Surrogate-model predictions

| Compound | Symmetry | System | Functional | Result |
|---|---|---|---|---|
| wurtzite GaN | P63mc | F on N's site next to interstitial Li | ML-predicted HSE06 | pairing energy (energy cost of separating the pair) for neutral defects 0.44 eV |
| sapphire (Al2O3) | - | Ga–Cl complex (Ga_{O}–Cl_{i}) | ML-estimated HSE06 | pairing energy (energy cost of separating the pair) for Ga_{O} (q = -1) + Cl_{i} (q = 0) → (Ga_{O}-Cl_{i}) (q = -1) 1.45 eV |
| h-BN | P63/mmc | In on B's site next to Lu on B's site | ML-predicted HSE06 | pairing energy (energy cost of separating the pair) for In_{B} (q = 0) + Lu_{B} (q = 0) → (In_{B}-Lu_{B}) (q = 0) 0.36 eV |
| CaF2 | Fm-3m | Sn on Ca's site next to interstitial H | estimated HSE06 | pairing energy (energy cost of separating the pair) for Sn_{Ca} (q = 0) + H_{i} (q = +1) → (Sn_{Ca}-H_{i}) (q = +1) 1.64 eV |
| rutile (TiO2) | - | C–Mn complex (C_{Ti}–Mn_{i}) | estimated HSE06 | pairing energy (energy cost of separating the pair) for C_{Ti} (q = 0) + Mn_{i} (q = +3) → (C_{Ti}-Mn_{i}) (q = +3) 1.38 eV |
| 2H-WSe2 | P63/mmc | Ta–Ti complex (Ta_{W}–Ti_{W}) | ML-estimated HSE06 | pairing energy (energy cost of separating the pair) for Fermi energy at the conduction band edge -1.03 eV |
| α-quartz GeO2 | - | Si–Ti complex (Si_{Ge}–Ti_{Ge}) | surrogate HSE06 | pairing energy (energy cost of separating the pair) for neutral defects 0.01 eV |
| α-quartz SiO2 | P3221 | Ca–H complex (Ca_{Si}–H_{i}) | ML-estimated HSE06 | pairing energy (energy cost of separating the pair) for Ca_{Si} (q = 0) + H_{i} (q = +1) → (Ca_{Si}-H_{i}) (q = +1) 2.03 eV |
| monoclinic ZrO2 | - | vacancy–Na complex (V_{Zr}–Na_{i}) | surrogate HSE06 | pairing energy (energy cost of separating the pair) for V_{Zr} (q = -4) + Na_{i} (q = +1) → (V_{Zr}-Na_{i}) (q = -3) 3.02 eV |
| wurtzite AlN | - | Ga–Sn complex (Ga_{Al}–Sn_{Al}) | ML-HSE06 | pairing energy (energy cost of separating the pair) for Ga_{Al} (q = 0) + Sn_{Al} (q = -1) → (Ga_{Al}-Sn_{Al}) (q = -1) 0.06 eV |
| diamond-cubic Ge | - | complex of substitutional Si and substitutional vanadium | ML-HSE06 | pairing energy (energy cost of separating the pair) for Si_{Ge} (q = 0) + vanadium_{Ge} (q = -1) → (Si_{Ge}-vanadium_{Ge}) (q = -1) -0.01 eV |
| cubic GaAs | - | Be–H complex (Be_{Ga}–H_{i}) | ML-predicted HSE06 | pairing energy (energy cost of separating the pair) for Fermi energy at the conduction band edge -0.12 eV |